Estimates only: a machine-learned model predicted what each named method would give, and no value below is a calculation or measurement. Some random noise has been added.

In the case of the vacancy-dopant cluster Te2V in germanium (Ge), the total neutral-cluster binding energy from ML-predicted HSE06 is 5.0 eV.
Within ML-predicted r²SCAN, the interface segregation energy (referenced to the dopant inside the semiconductor, negative if the best interface site attracts it) for an extra sodium atom between lattice sites where GdSi2 meets Si (110) (remark: an idealized interface) comes to about -1.9 eV.
The predicted binding energy for neutral defects (energy released on pairing) for an Au–C defect pair (Au_Si–C_Si) in Si, using ML-predicted HSE06, is -0.08 eV.
For TiN (001) bonded to Ti-terminated aluminium diboride-structured TiB2 (0001) with carbon at a coverage of 0.18 ML in between (remark: this method has passed no lab check, and failed one on pairs that react), we find the ML-predicted r²SCAN+rVV10 relaxed adhesion energy (work per area to split the interface, minimized over which surface keeps the impurity) to be about 2.58 J m-2.
[ML-predicted r²SCAN] The bulk-to-interface transfer energy (dopant energy at the best interface site minus that in the semiconductor) for an extra gold atom between lattice sites at the interface that Ge (110) forms with W2B (remark: an idealized interface) is about -2.8 eV.
Within the ML-predicted HSE06 approximation, the pairing energy (isolated defects minus complex) for neutral pair from neutral constituents for Fe on Si's site next to Mn on Si's site in diamond cubic Si (Fd-3m) takes the value about 1.7 eV.
In this work, the interface segregation energy (lowest-energy interface site minus semiconductor bulk site) for phosphorus occupying one Si site at the Lu/Si (100) interface (remark: an idealized interface) at the ML-predicted r²SCAN level is -1.26 eV.
ML-predicted HSE06 predicts the Eb for neutral pair from neutral constituents (isolated defects minus complex) for the (Re_Zn–Ta_Zn) defect complex in zincblende ZnS to be 2.76 eV.
